Ba7HfSc7As7Pt2O41 (space group P-1) | ML-r2SCAN meta-GGA | effective hole mass: 12.6 m_0
C9H9F3N2O3S (space group P21) | ML-r2SCAN+rVV10 | effective hole mass: 11.8 m_0
Fr2NaAl3F12 (space group R-3m) | ML-r2SCAN meta-GGA | effective hole mass: 16.5 m_0
Ca3CoScO6 (space group R-3c) | ML-r2SCAN+U | effective hole mass: 3.8 m_0
AgRuO(PO4) (space group C2/m) | ML-r2SCAN+rVV10, averaged at 300 K | direction-averaged hole mass: 2.31 m_0
Y2MgGe3Se7 (space group Fd-3m) | ML-r2SCAN+rVV10 | effective hole mass: 0.63 m_0
Ca2HfSiO6 (space group P21/c) | ML-r2SCAN meta-GGA | effective hole mass: 3.03 m_0
Cs7Cu7MoO18 (space group C2) | ML-r2SCAN+U | effective hole mass: 24.3 m_0
CaCuW2O8 (space group P-1) | ML-r2SCAN meta-GGA | effective hole mass: 5.1 m_0
Be5Te3S2 (space group I-4m2) | ML-r2SCAN meta-GGA | effective hole mass: 0.48 m_0
Cs9Li7IrCl20 (space group Cmcm) | ML-r2SCAN+rVV10 | effective hole mass: 8.3 m_0
Sr3MnO6 (space group Cmc21) | ML-r2SCAN meta-GGA | effective hole mass: 4.3 m_0
Ca2AlDyO5 (space group Ima2) | ML-r2SCAN+U | effective hole mass: 1.25 m_0
Sr4GeSe5 (space group I4) | ML-r2SCAN+rVV10 | effective hole mass: 1.31 m_0
BaPtNpO6 (space group P-31c) | ML-r2SCAN meta-GGA | effective hole mass: 7.2 m_0
Sr2CuHf2O7 (space group P21/m) | ML-r2SCAN meta-GGA | effective hole mass: 3.20 m_0
Ca3SbCl3 (space group Pm-3m) | ML-r2SCAN+rVV10 | effective hole mass: 0.47 m_0
FrNbGeS5 (space group P-1) | ML-r2SCAN+rVV10 | effective hole mass: 2.03 m_0
Tl2CdCoF6 (space group R-3m) | ML-r2SCAN+U | effective hole mass: 17.6 m_0
Rb3TiMo2Br18 (space group Pnma) | ML-r2SCAN+U+rVV10 | effective hole mass: 3.6 m_0
RaSeO2 (space group P63/mmc) | ML-r2SCAN+rVV10 | effective hole mass: 1.90 m_0
CsNbWO5F2 (space group Pmn21) | ML-r2SCAN+rVV10 | effective hole mass: 2.70 m_0
K3Y2BiS6 (space group C2/m) | ML-r2SCAN+rVV10 | effective hole mass: 1.76 m_0
Y4AlSiO8N (space group P21/c) | ML-r2SCAN meta-GGA | effective hole mass: 5.9 m_0